Estimates, from a fitted model

For each compound: ML-estimated transverse sound velocity v_T [km/s]; ML-estimated shear modulus G [GPa]
Ni0.05Ti0.95B1.97: 7.5 247
IrF4: 1.58 16.1
Nb2C: 3.74 111
Sr3Zn3Ag3As3P2: 2.54 37.0
Sn2GeS4 (Pnma): 1.95 15.6
BaSmCuNi3: 1.86 25.7
Hf3GeC2: 3.28 125
NdPSe2S2: 2.08 18.7
K8Zn17.07Cu0.93Sb28: 1.95 19.7
Be3P2: 5.6 75
Ce3HfO8: 3.23 83
CrTe3Sn: 1.60 16.6
CuCl4: 1.59 6.6
DySbPt: 2.25 54
ZrCoBi0.1Sb0.9: 3.08 80
Ag9S3N: 1.45 17.8
GeSe3: 1.51 10.4